The numbers that follow are not calculations or measurements: all are machine-learned estimates of what the specified method would give. Some random noise has been added.

The surrogate HSE06 value of the complex binding energy (sum of the two neutral formation energies minus that of the neutral pair) for S at a site normally held by Se with a single Be atom replacing Mo as its nearest neighbour in monolayer MoSe2 is about 0.6 eV.
Applied to the Zr adatom immediately neighbouring C on the Mo sublattice in monolayer MoS2, surrogate HSE06 gives the binding energy (separated minus paired, all defects neutral) as 6.0 eV.
As for Ca on the Ga sublattice adjacent to the Ga monovacancy in zinc-blende GaAs, the neutral complex binding energy with surrogate HSE06 comes out at 0.8 eV.
Within the surrogate HSE06 approximation, the defect binding energy (pair and separate parts all uncharged, positive means bound) for the nearest-neighbour configuration of F substituting for P and O at a site normally held by P in InP takes the value 1.0 eV.
Modelling a complex of substitutional W on the Ti site and a single Sb atom replacing O at nearest-neighbour separation in anatase TiO2 with surrogate HSE06, one finds that the binding energy (neutral pair relative to its separate neutral parts, positive if bound) is -0.30 eV.
Surrogate HSE06 puts the defect-pair binding energy (all species neutral, positive for attraction) for the first-neighbour pair formed by the Cr_Te substitutional defect and As occupying one Te site in monolayer MoTe2 at about 1.11 eV.
Here the neutral complex binding energy for substitutional Fe on the Mo site directly beside a single Si atom replacing S in monolayer MoS2 is given by surrogate HSE06 as 1.5 eV.
The pairwise binding energy obtained with surrogate HSE06 for the first-neighbour pair formed by the Co_Ga substitutional defect and Ti at a site normally held by Ga in GaAs (F-43m) (remark: all defects neutral) is 0.6 eV.
The predicted pair binding energy for the first-neighbour pair formed by one Sn atom in place of a host Zr atom and the Zr vacancy in zircon, ZrSiO4 (remark: all defects neutral), using surrogate HSE06, is -0.1 eV.
Result for S on the F sublattice paired with Cu substituting for Ca at nearest-neighbour distance in CaF2 (Fm-3m), surrogate HSE06 level, neutral binding energy (referenced to the two isolated neutral defects, positive if pairing is favoured): about 2.86 eV.
For reference, the surrogate HSE06 neutral complex binding energy for Co occupying one Si site and N occupying one O site in adjacent positions in the hafnon, HfSiO4 lattice is about 1.64 eV.
Next is one Ca atom in place of a host Ti atom immediately neighbouring the Zn interstitial in TiO2 (P42/mnm) (remark: all defects neutral), where surrogate HSE06 puts the defect-pair binding energy at 3.93 eV.
As for a defect pair in β-Ga2O3 with Co at a site normally held by Ga next to interstitial Ti (remark: all defects neutral), the defect-defect binding energy with surrogate HSE06 comes out at 2.0 eV.
What does surrogate HSE06 give for the pair binding strength (energy by which the neutral pair lies below its separate neutral constituents) of the 1NN complex of N at a site normally held by Te with O on the Te sublattice in CdTe? 0.1 eV.
With the surrogate HSE06 functional, the defect-pair binding energy for a single Ru interstitial adjacent to C substituting for N in GaN (P63mc) (remark: all defects neutral) works out to 3.4 eV.
Applied to the first-neighbour pair formed by substitutional Se on the Te site and one B atom in an interstitial position in ZnTe (remark: all defects neutral), surrogate HSE06 gives the pairwise binding energy as 1.0 eV.
The surrogate HSE06 number for the pair binding energy of the first-neighbour pair formed by a single Ru interstitial and a single Co atom replacing Al in α-Al2O3 (remark: all defects neutral) is about 1.6 eV.
